Estimates, from a fitted model

ML-estimated lattice constant a [Å]:
W0.6Mo0.4S2 [P6_3/mmc] | 3.16
NdGaH6 [R-3m] | 5.37
PrInRh2 [Fm-3m] | 6.19
AlSb0.71P0.29 [P6_3/mmc] | 5.36
H0.5F1.5 [P63/mmc] | 5.33
NCo6Sn6 [P6/mmm] | 6.08
In0.5Sr0.5CuS2 [I-42d] | 6.04
Tl6PS5Cl [F-43m] | 10.0
CsSr4AuO8 [I4/mmm] | 6.17
ZrH8N2F6 [P-3m1] | 5.67
HfInRh [P-62m] | 7.4
Cs2Ca2C3O9 [R3] | 7.1
HfCu2S4 [I-42m] | 7.4
La2MgSi2 [P4/mbm] | 7.8
MgBNi [P-62m] | 6.6
K8Al5H15 [Fd-3] | 9.2
HfAl1.7Cu0.3 [Fd-3m] | 7.7
NdW16O44 [R-3] | 8.8
Ba1.5Sr0.5ZnWO6 [I4/m] | 6.8
Ca2AgMo2 [I4_1/amd] | 7.1
La0.89Fe4Sb11.99Ge0.03 [Im-3] | 9.4
BaCo2B2 [I4/mmm] | 3.66
K2TiMn3O8 [Fd-3m] | 9.4
MgGd4Cr [F-43m] | 10.9
GdSi0.0175B0.3325Pd3 [Pm-3m] | 5.19
Sr7Br2F12 [P-6] | 6.7
YB2Pd2 [I4/mmm] | 4.21
Zr3As2 [P4/mbm] | 8.3
LiLuW3O8 [P3m1] | 5.67
WSi3 [P6_3/mmc] | 4.07
DySi3V7 [R-3c] | 8.7
Re3O [P-6m2] | 3.29